Q: What does an ML model of a learned potential give for amorphous Ga33Ge11Te42Se14?
A: The ρ_mass is 5.0 g/cm³.

Task: estimate the ML model of a learned potential result for amorphous Al52Si34Sc14 oxide.
Answer: ρ_mass 2.7 g/cm³

Task: estimate the ML model of a learned potential result for amorphous In10Ge10As46S34.
Answer: ρ_mass 4.0 g/cm³

Task: estimate the ML model of a learned potential result for amorphous (SnO2)0.717(La2O3)0.132(Ta2O5)0.126(MgO)0.025.
Answer: ρ_mass 5.5 g/cm³

Q: What does an ML model of a learned potential give for amorphous Ga29Mg9Ge10As37Se15?
A: The ρ_mass is 4.6 g/cm³.

Task: estimate the ML model of a learned potential result for amorphous Si0.56Mg0.44O1.174N0.258.
Answer: ρ_mass 2.7 g/cm³

Task: estimate the ML model of a learned potential result for amorphous Y49Si41La10 oxynitride with 22% N.
Answer: ρ_mass 4.5 g/cm³

Task: estimate the ML model of a learned potential result for amorphous Sb65La20Si9Ta6 oxide.
Answer: ρ_mass 4.9 g/cm³

Q: What does an ML model of a learned potential give for amorphous (SiO2)0.883(Y2O3)0.061(Sc2O3)0.056?
A: The ρ_mass is 2.6 g/cm³.

Q: What does an ML model of a learned potential give for amorphous Si0.62Al0.38O1.143N0.445?
A: The ρ_mass is 2.7 g/cm³.

Q: What does an ML model of a learned potential give for amorphous Al21As43Se20S16?
A: The ρ_mass is 3.8 g/cm³.

Q: What does an ML model of a learned potential give for amorphous Si0.75Al0.22Sr0.03O1.423N0.291?
A: The ρ_mass is 2.6 g/cm³.

Task: estimate the ML model of a learned potential result for amorphous Si63Mg20Sc17 oxide.
Answer: ρ_mass 2.6 g/cm³

Q: What does an ML model of a learned potential give for amorphous Ti58Ge42 oxynitride with 33% N?
A: The ρ_mass is 4.3 g/cm³.

Task: estimate the ML model of a learned potential result for amorphous Ga5Ge12As28Te6S49.
Answer: ρ_mass 3.4 g/cm³

Q: What does an ML model of a learned potential give for amorphous La51Si28Sr21 oxide?
A: The ρ_mass is 5.0 g/cm³.

Task: estimate the ML model of a learned potential result for amorphous As10Sb20S70 (at.%).
Answer: ρ_mass 3.4 g/cm³

Task: estimate the ML model of a learned potential result for amorphous Ge8Si10Sb20Se62.
Answer: ρ_mass 4.3 g/cm³

Q: What does an ML model of a learned potential give for amorphous Ge0.63Mg0.37O1.31N0.213?
A: The ρ_mass is 3.6 g/cm³.

Task: estimate the ML model of a learned potential result for amorphous (TiO2)0.584(Al2O3)0.124(SiO2)0.191(MgO)0.101.
Answer: ρ_mass 3.5 g/cm³

Task: estimate the ML model of a learned potential result for amorphous Si10Sb16Se74.
Answer: ρ_mass 4.3 g/cm³

Task: estimate the ML model of a learned potential result for amorphous Si51La49 oxynitride with 10% N.
Answer: ρ_mass 4.6 g/cm³

Q: What does an ML model of a learned potential give for amorphous (SiO2)0.646(Al2O3)0.266(TiO2)0.089?
A: The ρ_mass is 2.5 g/cm³.

Task: estimate the ML model of a learned potential result for amorphous P29Ge20Te42Se9.
Answer: ρ_mass 4.8 g/cm³